Task: estimate the ML-r2SCAN result for a neutral nitrogen-site vacancy in CuHf2N (P63/mmc, hexagonal) (under nitrogen-rich conditions).
Answer: energy of formation 4.34 eV

Task: estimate the ML-r2SCAN result for a neutral N vacancy in DyC4N6 (C2/m) (N-rich).
Answer: energy of formation 1.57 eV

Task: estimate the ML-r2SCAN result for a neutral Ca vacancy in Ca2RhSi (P4/nmm) (Ca-rich).
Answer: energy of formation 1.53 eV

Task: estimate the ML-r2SCAN result for a neutral O vacancy in InVO4 (P2/c) (O-rich).
Answer: energy of formation 3.20 eV